{"formula": "Y2ZnGe2", "sg": "Amm2", "xc": "ML-r²SCAN", "mean interband ε″ (800–2500 nm)": 21.4}
{"formula": "Si4NO3", "sg": "Cmmm", "xc": "ML-r²SCAN", "mean interband ε″ (800–2500 nm)": 5.3}
{"formula": "La6TiAl", "sg": "Amm2", "xc": "ML-r²SCAN", "mean interband ε″ (800–2500 nm)": 64.0}
{"formula": "Y3Al3GaPt7", "sg": "P1", "xc": "ML-r²SCAN", "mean interband ε″ (800–2500 nm)": 39.8}
{"formula": "Ba2Cu6P5", "sg": "I4/mmm", "xc": "ML-r²SCAN", "mean interband ε″ (800–2500 nm)": 19.8}
{"formula": "Sr2Zn4Ga3Na", "sg": "P-4m2", "xc": "ML-r²SCAN", "mean interband ε″ (800–2500 nm)": 28.4}
{"formula": "YSnSe", "sg": "I4/mmm", "xc": "ML-r²SCAN+rVV10", "mean interband ε″ (800–2500 nm)": 8.1}
{"formula": "Rh3Zn9Al2", "sg": "Immm", "xc": "ML-r²SCAN", "mean interband ε″ (800–2500 nm)": 36.4}
{"formula": "CaNiGe3", "sg": "P3m1", "xc": "ML-r²SCAN", "mean interband ε″ (800–2500 nm)": 29.3}
{"formula": "LaCrAg11Sn", "sg": "Cmcm", "xc": "ML-r²SCAN", "mean interband ε″ (800–2500 nm)": 52.3}
{"formula": "Hf6Th2Ti5Al5", "sg": "P21/c", "xc": "ML-r²SCAN", "mean interband ε″ (800–2500 nm)": 46.5}
{"formula": "Hf6GaSn2", "sg": "P-62m", "xc": "ML-r²SCAN", "mean interband ε″ (800–2500 nm)": 23.6}